Surrogate-model predictions

When FeNi3 (110) on top of Mo3Ge (110) is calculated with ML-estimated r2SCAN+rVV10, the interfacial work of separation is 4.81 J/m2.
When Mo2GaC (10-12) on top of PdCoO2 (01-12) is calculated with ML-estimated r2SCAN+rVV10, the interfacial work of separation is 2.3 J/m2.
When RuO2 (100) on top of Ti2InN (10-10) is calculated with ML-estimated r2SCAN+rVV10, the interfacial work of separation is 2.72 J/m2.
When PdCu3 (110) on top of TiAl (101) is calculated with ML-estimated r2SCAN+rVV10, the interfacial work of separation is 3.87 J/m2.
We ran ML-estimated r2SCAN+rVV10 on R-3m GeSb2Te4(0001) on P21/m PbTi3O7(001) and found that its interfacial work of separation is 0.3 J/m2.
When I41/amd CaCrO4(101) on Pnma Rb2ZnCl4(011) is calculated with ML-estimated r2SCAN+rVV10, the interfacial work of separation is 0.48 J/m2.
We ran ML-estimated r2SCAN+rVV10 on FeNi (001) on top of MgPd (110) and found that its interfacial work of separation is 2.82 J/m2.
When Pd3Sn (110) on top of NaErS2 (10-14) is calculated with ML-estimated r2SCAN+rVV10 (remark: this method failed a lab check: work of separation), the interfacial work of separation is 1.39 J/m2.
When CuS (0001) on top of TlAgTe (001) is calculated with ML-estimated r2SCAN+rVV10 (remark: this method failed a lab check: work of separation), the interfacial work of separation is 0.82 J/m2.
We ran ML-estimated r2SCAN+rVV10 on Ta2C (0001) on top of Ti3SiC2 (0001) and found that its interfacial work of separation is 6.09 J/m2.
When Fe3Al2Si4 (010) on top of Cs2SnCl6 (110) is calculated with ML-estimated r2SCAN+rVV10 (remark: this method failed a lab check: work of separation), the interfacial work of separation is 1.29 J/m2.
We ran ML-estimated r2SCAN+rVV10 on Hf5Te4 (100) on top of VNi3 (001) and found that its interfacial work of separation is 2.05 J/m2.